# ML estimates (not first-principles results)

ML-r2SCAN shifted to the HSE06 gap gives SrO$_{2}$ (strontium peroxide) (#139) a n$_{⊥c}$ (λ = 589 nm) of 1.71. ML-r²SCAN predicts that ErOsRh2 (Pnma) has a longitudinal speed of sound of 4.62 km/s. ML-r²SCAN predicts that Li$_{2}$BeCl$_{4}$ (lithium beryllium chloride) (#148) has a highest infrared-active longitudinal optical mode frequency of 615 cm-1. ML-r²SCAN gives Mg3TcN4 (Pmn21) a C$_{abs}$/V of a small sphere in water (700–1350 nm) of 2.27 μm²/μm³. ML-r²SCAN gives Cr$_{2}$Rh$_{3}$W$_{4}$N$_{3}$ (chromium rhodium tungsten nitride) (#107) a bulk modulus B of 291 GPa. ML-r²SCAN predicts that VGa$_{3}$Co$_{3}$Mo$_{3}$Ir$_{2}$ (#99) has a cohesive energy of 5.05 eV per atom. ML-r2SCAN+rVV10 predicts that amorphous Te75Y25 oxide (remark: a learned potential made the glass) has an average cation coordination number of 4.65. ML-r²SCAN gives Ba$_{2}$Rh$_{2}$Sn$_{2}$B (barium rhodium tin boride) (#12) a luminous transmittance T$_{lum}$ for a 10 nm thin film of 37.2 %.